Approximate values: calculated results with some random noise added.

The approximate HSE06 data give the binding energy Eb for neutral defects (energy cost of separating the pair) for the (Ga_Hf–W_Hf) defect complex in ZrHfO4 (Pc, #7, compositionally ordered alloy) (remark: a level of Ga_Hf–W_Hf may be missing) as 2.88 eV.
At the approximate HSE06 level, the binding energy Eb for neutral defects (energy cost of separating the pair) for the (Mg_B–O_N) defect complex in zinc-blende BN is 6.58 eV.
For the binding energy Eb for neutral defects (energy cost of separating the pair) for the (F_O–V_Hf) defect complex in m-HfO2 (remark: the host may rearrange around F_O–v_Hf(0); the host may rearrange around v_Hf(0)), the approximate HSE06 value is about 4.3 eV.
Using approximate HSE06, we find that the binding energy Eb for neutral defects (energy cost of separating the pair) for C on Si's site next to interstitial Cl in diamond cubic Si (Fd-3m) (remark: the host may rearrange around C_Si–Cl_i(0)) is about 0.49 eV.
Within the approximate HSE06 approximation, the binding energy Eb for neutral defects (energy cost of separating the pair) for the (B_Si–K_i) defect complex in low quartz (SiO2) takes the value about 6.9 eV.
Here the binding energy Eb for neutral defects (energy cost of separating the pair) for the (Cd_Ga–Te_P) defect complex in GaP is given by approximate HSE06 as 1.9 eV.
With approximate HSE06, the binding energy Eb for neutral defects (energy cost of separating the pair) for the (Ag_Cd–As_Te) defect complex in CdTe (remark: the host may rearrange around Ag_Cd–As_Te(0)) is about -0.03 eV.
